Learned estimates of DFT results for materials that may not exist (not calculations):

Within ML-HSE06 + spin-orbit coupling, the Si/SiGe (25% Ge) interface, (001) orientation, at the in-plane lattice constant of Si0.15625Ge0.84375 (remark: this method failed a lab check) is found to have a conduction band discontinuity ΔEc (positive if higher in the second layer) of 0.2 eV. the InGaAs (37.5% In)/In0.0625Al0.875Ga0.0625P interface, (001) orientation, at the in-plane lattice constant of GaAs0.4375P0.5625 was studied in ML-HSE06 + spin-orbit coupling (remark: this method failed a lab check), where its conduction band discontinuity ΔEc (positive if higher in the second layer) equals 0.0 eV. the AlAsP (37.5% P)/In0.3125Al0.5625Ga0.125As interface, (001) orientation, at the in-plane lattice constant of InP was studied in ML-HSE06 + spin-orbit coupling (remark: this method failed a lab check), where its conduction band discontinuity ΔEc (positive if higher in the second layer) equals 0.2 eV. Within ML-HSE06 + spin-orbit coupling, In0.1875Al0.8125As0.6875P0.3125/Al0.1875Ga0.8125As0.125P0.875 on GaP(110) (remark: this method failed a lab check) is found to have a conduction band discontinuity ΔEc (positive if higher in the second layer) of 0.6 eV. the InGaSb (31.25% In)/AlSb interface, (110) orientation, at the in-plane lattice constant of GaSb was studied in ML-HSE06 + spin-orbit coupling (remark: this method failed a lab check), where its conduction band discontinuity ΔEc (positive if higher in the second layer) equals 0.5 eV. Within ML-HSE06 + spin-orbit coupling, the InAlAs (62.5% In)/InGaAs (62.5% In) interface, (001) orientation, at the in-plane lattice constant of GaSb (remark: this method failed a lab check) is found to have a conduction band discontinuity ΔEc (positive if higher in the second layer) of -0.4 eV. Within ML-HSE06 + spin-orbit coupling, the SiGe (37.5% Ge)/SiGe (43.75% Ge) interface, (001) orientation, at the in-plane lattice constant of Ge (remark: this method failed a lab check) is found to have a conduction band discontinuity ΔEc (positive if higher in the second layer) of 0.1 eV. Within ML-HSE06 + spin-orbit coupling, the In0.5Ga0.5As0.5P0.5/Ge interface, (001) orientation, at the in-plane lattice constant of InP (remark: this method failed a lab check) is found to have a conduction band discontinuity ΔEc (positive if higher in the second layer) of -0.1 eV. the ZnSeTe (12.5% Te)/MgSTe (18.75% Te) interface, (110) orientation, at the in-plane lattice constant of Ge was studied in ML-HSE06 + spin-orbit coupling (remark: this method failed a lab check), where its conduction band discontinuity ΔEc (positive if higher in the second layer) equals 0.5 eV. the InGaAs (75% In)/In0.5Al0.5As0.875Sb0.125 interface, (001) orientation, at the in-plane lattice constant of In0.25Ga0.75Sb was studied in ML-HSE06 + spin-orbit coupling (remark: this method failed a lab check), where its conduction band discontinuity ΔEc (positive if higher in the second layer) equals 0.6 eV. Within ML-HSE06 + spin-orbit coupling, the InAsP (87.5% P)/Al0.6875Ga0.3125As0.625Sb0.375 interface, (001) orientation, at the in-plane lattice constant of GaSb (remark: this method failed a lab check) is found to have a conduction band discontinuity ΔEc (positive if higher in the second layer) of 0.6 eV. Within ML-HSE06 + spin-orbit coupling, InAs0.9375P0.0625/In0.25Al0.75As on In0.1875Al0.8125As(001) (remark: this method failed a lab check) is found to have a conduction band discontinuity ΔEc (positive if higher in the second layer) of 1.0 eV. the InGaAs (43.75% In)/ZnTe interface, (001) orientation, at the in-plane lattice constant of InP was studied in ML-HSE06 + spin-orbit coupling (remark: this method failed a lab check), where its conduction band discontinuity ΔEc (positive if higher in the second layer) equals 1.4 eV. Al0.4375Ga0.5625As/GaAs on GaAs0.5P0.5(001) was studied in ML-HSE06 + spin-orbit coupling (remark: this method failed a lab check), where its conduction band discontinuity ΔEc (positive if higher in the second layer) equals -0.2 eV. Within ML-HSE06 + spin-orbit coupling, In0.75Al0.25As/AlSb on InAs0.9375P0.0625(110) (remark: this method failed a lab check) is found to have a conduction band discontinuity ΔEc (positive if higher in the second layer) of 1.1 eV. the AlAsP (50% P)/Hg0.25Zn0.4375Cd0.3125S interface, (001) orientation, at the in-plane lattice constant of In0.0625Al0.9375P was studied in ML-HSE06 + spin-orbit coupling (remark: this method failed a lab check), where its conduction band discontinuity ΔEc (positive if higher in the second layer) equals -0.6 eV. the AlAsSb (25% Sb)/AlAs interface, (110) orientation, at the in-plane lattice constant of GaSb was studied in ML-HSE06 + spin-orbit coupling (remark: this method failed a lab check), where its conduction band discontinuity ΔEc (positive if higher in the second layer) equals -0.1 eV. Within ML-HSE06 + spin-orbit coupling, the In0.4375Al0.5625As0.4375Sb0.5625/GaAsSb (75% Sb) interface, (001) orientation, at the in-plane lattice constant of GaSb (remark: this method failed a lab check) is found to have a conduction band discontinuity ΔEc (positive if higher in the second layer) of -0.4 eV. Within ML-HSE06 + spin-orbit coupling, the GaSb/InGaAs (68.75% In) interface, (001) orientation, at the in-plane lattice constant of InP (remark: this method failed a lab check) is found to have a conduction band discontinuity ΔEc (positive if higher in the second layer) of -1.0 eV. In0.5625Al0.0625Ga0.375As/In0.625Ga0.375As on GaSb(001) was studied in ML-HSE06 + spin-orbit coupling (remark: this method failed a lab check), where its conduction band discontinuity ΔEc (positive if higher in the second layer) equals -0.1 eV. Within ML-HSE06 + spin-orbit coupling, AlAs0.8125Sb0.1875/GaAs0.0625Sb0.9375 on InP(001) (remark: this method failed a lab check) is found to have a conduction band discontinuity ΔEc (positive if higher in the second layer) of 0.2 eV. Zn0.4375Mg0.5625Se/GaP0.625Sb0.375 on GaAs(001) was studied in ML-HSE06 + spin-orbit coupling (remark: this method failed a lab check), where its conduction band discontinuity ΔEc (positive if higher in the second layer) equals 0.1 eV. In0.1875Ga0.8125N/In0.0625Al0.9375N on In0.0625Ga0.9375N(0001) was studied in ML-HSE06 + spin-orbit coupling (remark: this method failed a lab check), where its conduction band discontinuity ΔEc (positive if higher in the second layer) equals 1.5 eV. Si0.9375Sn0.0625/Si0.90625Sn0.09375 on Si0.03Ge0.97(001) was studied in ML-HSE06 + spin-orbit coupling (remark: this method failed a lab check), where its conduction band discontinuity ΔEc (positive if higher in the second layer) equals 0.1 eV. Within ML-HSE06 + spin-orbit coupling, the InAs/MgSe interface, (001) orientation, at the in-plane lattice constant of InP (remark: this method failed a lab check) is found to have a conduction band discontinuity ΔEc (positive if higher in the second layer) of 1.2 eV. the GeSn (12.5% Sn)/In0.1875Al0.125Ga0.6875P interface, (001) orientation, at the in-plane lattice constant of Si0.84375Ge0.15625 was studied in ML-HSE06 + spin-orbit coupling (remark: this method failed a lab check), where its conduction band discontinuity ΔEc (positive if higher in the second layer) equals 0.2 eV. the AlGaAs (31.25% Al)/In0.5625Ga0.4375As0.375P0.625 interface, (001) orientation, at the in-plane lattice constant of In0.25Al0.75P was studied in ML-HSE06 + spin-orbit coupling (remark: this method failed a lab check), where its conduction band discontinuity ΔEc (positive if higher in the second layer) equals -0.3 eV. Within ML-HSE06 + spin-orbit coupling, the In0.5625Al0.3125Ga0.125P/Al0.4375Ga0.5625As0.4375P0.5Sb0.0625 interface, (001) orientation, at the in-plane lattice constant of GaAs (remark: this method failed a lab check) is found to have a conduction band discontinuity ΔEc (positive if higher in the second layer) of -0.1 eV. Within ML-HSE06 + spin-orbit coupling, the InAsP (75% P)/Al0.25Ga0.75As0.375P0.625 interface, (001) orientation, at the in-plane lattice constant of In0.75Ga0.25Sb (remark: this method failed a lab check) is found to have a conduction band discontinuity ΔEc (positive if higher in the second layer) of 0.0 eV. the InGaAs (50% In)/SiGe (40.625% Ge) interface, (110) orientation, at the in-plane lattice constant of Ge was studied in ML-HSE06 + spin-orbit coupling (remark: this method failed a lab check), where its conduction band discontinuity ΔEc (positive if higher in the second layer) equals 0.1 eV. Within ML-HSE06 + spin-orbit coupling, the GaSb/In0.25Al0.375Ga0.375As0.25Sb0.75 interface, (001) orientation, at the in-plane lattice constant of GaSb (remark: this method failed a lab check) is found to have a conduction band discontinuity ΔEc (positive if higher in the second layer) of 0.0 eV. Si/Si0.40625Ge0.59375 on In0.75Ga0.25P(110) was studied in ML-HSE06 + spin-orbit coupling (remark: this method failed a lab check), where its conduction band discontinuity ΔEc (positive if higher in the second layer) equals 0.3 eV.